Values estimated by a neural network for possibly hypothetical materials:

ML-r2SCAN predicts that Hg₂CdZnS₄ (I4̄2m, no. 121) has a static dielectric constant of 14.7. ML-r2SCAN+D3 gives a-GeSiSe (atomic ratio Ge:Si:Se = 41:12:47) (remark: a learned potential made the glass) a predicted bandgap without tail states of 1.47 eV. ML-r2SCAN predicts that K3YIn2Si4Ir2O18 (C2/c) has a static dielectric constant of 9.9. ML-r2SCAN+rVV10 with HSE06 band edges predicts that Fe(110) on Y2O3(110) (bixbyite structure) has an E_c − E_F at the interface of 1.98 eV. ML-HSE06 gives the (10-10) surface of K2BaMg(PO4)2 (P-3) (from the bulk band edges) an ionization potential of 6.09 eV. ML-r2SCAN+D3 gives a-AsS (atomic ratio As:S = 17:83) (remark: a learned potential made the glass) an E_form of 0.02 eV per atom. ML-r2SCAN predicts that a (310) slab of SrBi₂Nb₂O₉ (Cmc2₁, no. 36) has a surface energy γ of 0.90 J/m2. ML-HSE06 gives VMoRuSn (F4̄3m, no. 216) a predicted electronic band gap of 0.00 eV. ML-HSE06 with spin–orbit coupling predicts that the In₀.₄₃₇₅Ga₀.₅₆₂₅As₀.₄₃₇₅Sb₀.₅₆₂₅/InAs₁₋ₓPₓ (x = 0.1875) interface, strained to InAs (001) (remark: this method failed a lab check) has a band offset CBM(second layer) − CBM(first layer) of -0.33 eV. ML-r2SCAN predicts that an amorphous SiO₂–HfO₂ dielectric stack incorporating a layer of Ga–Cs–O with cation fractions of 75% Ga and 25% Cs (remark: a learned potential made the glass; this method failed a lab check; the HfO2 is largely crystalline) has a ΔV_T of -0.537 V. ML-HSE06 gives amorphous Al58Si42 oxynitride with 35% N (remark: a learned potential made the glass) a predicted energy gap including band tails of 4.29 eV. ML-r2SCAN+U gives K₃RbMn₂Te₂O₁₂ (Cc, no. 9) a predicted electronic band gap of 1.76 eV. ML-HSE06 gives a (110) slab of NaSc(SO₄)₂ (C2/m, no. 12) (from the bulk band edges) an ionization potential of 9.79 eV. ML-r2SCAN predicts that In as a dilute alloying solute in body-centered cubic Pt has an enthalpy of dissolution of the solute from its elemental form of -1.69 eV. ML-r2SCAN+rVV10 predicts that bilayer ScAgP2Se6 (remark: this method failed a lab check) has a W_sep of 0.253 J/m2. ML-r2SCAN predicts that a (001) slab of Li₃Au₃Sn₂ (P4̄m2, no. 115) has a work function Φ of 4.04 eV. ML-r2SCAN gives a-HfSiO₄ with a Zn₃Mo metal gate (remark: a learned potential made the glass; this method failed a lab check) an effective work function (EWF) of 4.08 eV. ML-r2SCAN predicts that Fr₂Hf₃OF₁₂ (R3̄m, no. 166) has a bulk modulus of 64 GPa. ML-r2SCAN predicts that Zr₄Al₃Co₂AgPd₂ (C2/m, no. 12) has an E_form of -0.54 eV per atom. ML-r2SCAN predicts that the VGe₂/BeTe(001) contact has an interface energy E_int of 1.16 J/m2. ML-r2SCAN+D3 predicts that a-AlGeTe (atomic ratio Al:Ge:Te = 6:5:89) (remark: a learned potential made the glass) has a predicted bandgap without tail states of 0.89 eV. ML-r2SCAN gives Mn₂Mg₃ (P6₃mc, no. 186) a rigidity modulus of 33.9 GPa. ML-r2SCAN+rVV10 predicts that TaIn₂SiTe₃S₃ (Pna2₁, no. 33) has a predicted electronic band gap of 0.00 eV. ML-r2SCAN predicts that amorphous Zr69Co31 oxide (remark: a learned potential made the glass) has a static relative permittivity of 21.6. an ML model of the study of adsorption in HSE06+D4 (starting from r2SCAN's structures) gives a (100) slab of SiRuO₄ (Cmmm, no. 65) a HSE06-D4 E_ad of Cl of 0.01 eV. ML-r2SCAN predicts that CaSrTe₂ (Pm, no. 6) has a high-frequency dielectric constant ε_∞ of 5.63. ML-r2SCAN+rVV10 gives Mg(BF₄)₂ (C2/c, no. 15) a rigidity modulus of 12.7 GPa. ML-r2SCAN+rVV10 with HSE06 band edges predicts that an arsenic-for-tellurium substitution in B3 MgTe (remark: further charges may be stable) has a (-/0) level relative to the valence band maximum of 1.03 eV. ML-r2SCAN gives BiOsO4 (Pc) a m_e* of 1.23 m_e. ML-r2SCAN predicts that the LaIr₅/4H-SiC(0001) contact has an interface energy E_int of 0.11 J/m2. ML-r2SCAN+rVV10 gives CuSbTeSe (C2/m, no. 12) a bulk modulus of 37.3 GPa. ML-r2SCAN+U predicts that Li₄BiNiO₆ (C2, no. 5) has a m_e* of 5.2 m_e.